Note: every value here is a machine-learned estimate of the named method's result; none was calculated or measured. Some random noise has been added.

Modelling a complex of an iron substitutional on germanium and hydrogen at an interstitial site in zinc-blende SiGe (ordered alloy structure) with surrogate DFT-HSE06, one finds that the binding energy (positive if they attract) (between neutral defects) is 2.5 eV.
In the surrogate DFT-r2SCAN description of the Mo(110)/V-terminated V3Si(001) (A15 type) interface with oxygen at a coverage of 1/2 ML (remark: not checked against measurements), the work of separation after relaxation is 2.2 J/m^2.
The surrogate DFT-r2SCAN value of the work of separation (relaxed separated slabs minus the joined interface, per unit area, with the impurity on its preferred side) for the TiN(001)/Al2O3(0001) (corundum structure) stack with 0.38 ML of carbon between the layers (remark: not checked against measurements) is 0.6 J/m^2.
According to surrogate DFT-HSE06, the binding energy (positive if they attract) (between neutral defects) for Zr on Si's site next to interstitial Pd in zinc-blende SiGe (F-43m, an ordered alloy) equals 1.6 eV.
Density functional theory with surrogate DFT-HSE06 puts the pairwise binding energy for an extra platinum atom on the monolayer next to the molybdenum adatom in 1L-MoS2 (remark: all defects neutral) at 2.7 eV.
